Surrogate-model predictions

{"formula": "P21/c Co2Al9(101) on Fm-3m Rb2Te(111)", "xc": "ML-r2SCAN+rVV10", "remark": "this method failed a lab check: work of separation", "interface separation energy [J m⁻²]": 0.65}
{"formula": "CsCl-type HoMg(100)/tetragonal Na2HgO2(001)", "xc": "ML-r2SCAN+rVV10", "remark": "this method failed a lab check: work of separation", "interface separation energy [J m⁻²]": 2.48}
{"formula": "WC-type ZrTe(11-20)/orthorhombic Ag3Sn(100)", "xc": "ML-r2SCAN+rVV10", "interface separation energy [J m⁻²]": 1.31}
{"formula": "Ga(010) on Ti-ended Ti2SnC(0001) (211 MAX structure)", "xc": "ML-r2SCAN+rVV10", "remark": "this method has passed no lab check, and failed one on pairs that react", "work of interfacial separation per unit area [J m⁻²]": 3.58}
{"formula": "orthorhombic PtGe(001)/rutile-type RuO2(100)", "xc": "ML-r2SCAN+rVV10", "interface separation energy [J m⁻²]": 1.49}
{"formula": "cubic LaTe(100)/L12-ordered CuAu3(100)", "xc": "ML-r2SCAN+rVV10", "interface separation energy [J m⁻²]": 1.82}
{"formula": "cubic Ir(100)/monoclinic Li3TaO4(001)", "xc": "ML-r2SCAN+rVV10", "remark": "this method failed a lab check: work of separation", "interface separation energy [J m⁻²]": 1.37}
{"formula": "monoclinic CoGe(100)/rhombohedral InF3(10-14)", "xc": "ML-r2SCAN+rVV10", "remark": "this method failed a lab check: work of separation", "interface separation energy [J m⁻²]": 1.15}
{"formula": "rhombohedral RbDyS2(0001)/cubic CdS(111)A", "xc": "ML-r2SCAN+rVV10", "interface separation energy [J m⁻²]": 0.34}
{"formula": "Fd-3m Gd2Ti2O7(110) on Pa-3 MgTe2(110)", "xc": "ML-r2SCAN+rVV10", "interface separation energy [J m⁻²]": 0.63}
{"formula": "P-3m1 TiTe2(0001) on P63/mmc TiSe(10-10)", "xc": "ML-r2SCAN+rVV10", "interface separation energy [J m⁻²]": 0.38}
{"formula": "tetragonal CuAl2(110)/rhombohedral B(10-11)", "xc": "ML-r2SCAN+rVV10", "remark": "this method failed a lab check: work of separation", "interface separation energy [J m⁻²]": 3.08}